# Predictions of a model fitted to DFT (not calculations)

BaMg2Ga2 [I4/mmm, tetragonal]
functional: ML-r2SCAN meta-GGA
ε2^inter(1.25 eV): 18

TaAu3In2 [Cmc21, orthorhombic]
functional: ML-r2SCAN meta-GGA
ε2^inter(1.25 eV): 41

Y2AuP [P21/m]
functional: ML-r2SCAN meta-GGA
ε2^inter(1.25 eV): 13

Mg14CoSb [P-6m2, hexagonal]
functional: ML-r2SCAN meta-GGA
ε2^inter(1.25 eV): 53

Sr2Ge7ZnSi3 [I-4m2, tetragonal]
functional: ML-r2SCAN meta-GGA
ε2^inter(1.25 eV): 16

Mo2Co3Ni3 [Pmmm, orthorhombic]
functional: ML-r2SCAN meta-GGA
ε2^inter(1.25 eV): 58

Sr2PdPt4Ni3 [P-4m2, tetragonal]
functional: ML-r2SCAN meta-GGA
ε2^inter(1.25 eV): 32

Ti6CoS2 [P-62m, hexagonal]
functional: ML-r2SCAN meta-GGA
ε2^inter(1.25 eV): 41

Y6Mn4CdTe10 [C2/m, monoclinic]
functional: ML-r2SCAN meta-GGA
ε2^inter(1.25 eV): 5.5

CaLaZn4 [F-43m, cubic]
functional: ML-r2SCAN meta-GGA
ε2^inter(1.25 eV): 41

Nb14MoRu [Cmmm]
functional: ML-r2SCAN meta-GGA
ε2^inter(1.25 eV): 28

YIrS [P42/mmc, tetragonal]
functional: ML-r2SCAN meta-GGA
ε2^inter(1.25 eV): 16

Y5PdZn2 [Pbam, orthorhombic]
functional: ML-r2SCAN meta-GGA
ε2^inter(1.25 eV): 28

BaSr19 [P4/mmm]
functional: ML-r2SCAN meta-GGA
ε2^inter(1.25 eV): 15

PdTiAg [Cmcm, orthorhombic]
functional: ML-r2SCAN meta-GGA
ε2^inter(1.25 eV): 28

CoNi2Rh5Se12 [P3, trigonal]
functional: ML-r2SCAN+rVV10
ε2^inter(1.25 eV): 20

ZrTaV2Ge2 [P4mm, tetragonal]
functional: ML-r2SCAN meta-GGA
ε2^inter(1.25 eV): 32

CaAu2Al [P63/mmc, hexagonal]
functional: ML-r2SCAN meta-GGA
ε2^inter(1.25 eV): 16

HfZr2Si6Ni9 [Cmcm]
functional: ML-r2SCAN meta-GGA
ε2^inter(1.25 eV): 28

Ru2CuGe [Fm-3m, cubic]
functional: ML-r2SCAN meta-GGA
ε2^inter(1.25 eV): 12

Mg2PdCu [Pmmn, orthorhombic]
functional: ML-r2SCAN meta-GGA
ε2^inter(1.25 eV): 14

HfCa2 [P42/n, tetragonal]
functional: ML-r2SCAN meta-GGA
ε2^inter(1.25 eV): 26

LaNiRh2B [P4/mmm, tetragonal]
functional: ML-r2SCAN meta-GGA
ε2^inter(1.25 eV): 25

Nb3CoIn3Si2 [P-62m, hexagonal]
functional: ML-r2SCAN meta-GGA
ε2^inter(1.25 eV): 30